Neural-network predictions for possibly hypothetical materials (not first-principles results)

cadmium(0001)/platinum ditelluride monolayer by ML-r2SCAN+rVV10 with HSE06 band edges (remark: this method failed a lab check) -> φ_Bn 0.54 eV
InCuBa₂S₄ in C2, monoclinic, In-site vacancy by ML-r2SCAN+rVV10 with HSE06 band edges (remark: further charges may be stable) -> (−/0) defect level above the top of the valence band 0.62 eV
Pt₄Fe₃Ge in P4/mmm, tetragonal by ML-DFT-r2SCAN -> plasma frequency ω_p 4.87 eV
amorphous SiO₂/HfO₂ interface modified by an oxide layer of 75 at.% Be and 25 at.% Ta on a cation basis by ML-DFT-r2SCAN (remark: a learned potential made the glass; this method failed a lab check; the HfO2 is largely crystalline) -> threshold voltage shift 0.103 V
Lu₂Nd₂Sb₂Se₉ in P1, triclinic, (10-2)-oriented surface by ML-DFT-r2SCAN (remark: 4f levels left out) -> VBM depth below vacuum 5.38 eV
barium stannate–LaSc₀.₂₅In₀.₇₅O₃ heterointerface grown on BiSc₀.₂₅Lu₀.₇₅O₃(001) by an ML model of a dielectric-dependent hybrid + spin-orbit coupling (remark: this method failed a lab check) -> valence band offset (BaSnO₃ relative to LaSc₀.₂₅In₀.₇₅O₃) -0.59 eV
P63/mmc V2GaC(0001) on Pbca ZnSb(010) by ML-r2SCAN+rVV10 with HSE06 band edges (remark: this method failed a lab check) -> φ_Bn 0.51 eV
hafnium digermanide contact to indium arsenide (110) by ML-DFT-r2SCAN -> interfacial energy 0.43 J/m^2
PtLa₂S in Cmcm, orthorhombic, (010)-oriented surface by ML-DFT-r2SCAN -> workfunction 2.38 eV
Zr₃La₄O₁₂ in P-1, triclinic by ML-DFT-r2SCAN -> hole effective mass m_h* 6.5 mₑ
Ti8RhFe3 in P4/mmm by ML-DFT-r2SCAN -> shear modulus 85 GPa
Zn₄Cd₁₁CaSe₁₆ in I-42m, tetragonal by ML-r2SCAN+rVV10 -> electron effective mass 0.133 mₑ
ZnCl₂ (zinc dichloride) in I-43m, cubic, (310)-oriented surface by ML-DFT-r2SCAN -> surface formation energy 0.21 J/m^2
tetragonal magnesium fluoride (100)/rhombohedral Bi₂GeTe₄(0001), lattice match 2 by ML-r2SCAN+rVV10 with HSE06 band edges -> valence band offset (MgF₂ relative to Bi₂GeTe₄) -6.26 eV
Ba₄H₆O in P6₃mc, hexagonal, (10-10)-oriented surface by ML-DFT-r2SCAN -> VBM depth below vacuum 4.18 eV
Al3Cr2Ga4Ni2 in Pbca, (102) surface by ML-RPBE -> energy of sulfur adsorption with the revised Perdew–Burke–Ernzerhof (RPBE) functional -1.80 eV
thallium(0001) in contact with lithium metasilicate (100) (lithium metasilicate type) by ML-r2SCAN+rVV10 with HSE06 band edges -> φ_Bn 3.23 eV
a-Si₀.₅₈Ta₀.₃₂Sc₀.₁O₂.₁₁ by ML-DFT-r2SCAN (remark: a learned potential made the glass) -> estimated band gap E_g including band-tail states 3.98 eV
CrErSe₃ in P31m, trigonal by ML-r2SCAN+rVV10 -> hole effective mass m_h* 0.72 mₑ
film of orthorhombic arsenic pentoxide (110) on cubic lithium bromide (100) by ML-r2SCAN+rVV10 (remark: this method failed a lab check) -> interfacial work of separation 0.51 J/m^2
Ti₃AsSe₃ in P6₃/m, hexagonal, (20-21)-oriented surface by ML-r2SCAN+rVV10 -> surface formation energy 0.92 J/m^2
amorphous SiO₂/HfO₂ interface modified by an oxide layer of 50 at.% Nb and 50 at.% Sc on a cation basis by ML-DFT-r2SCAN (remark: a learned potential made the glass; this method failed a lab check; the HfO2 is largely crystalline) -> threshold voltage shift -0.110 V
USr₂K₂O₆ in P1, triclinic, (1-10)-oriented surface by ML-DFT-r2SCAN -> surface formation energy 0.64 J/m^2
CuPd₅V₂ in P3m1, trigonal, (11-20)-oriented surface by ML-DFT-r2SCAN -> workfunction 4.71 eV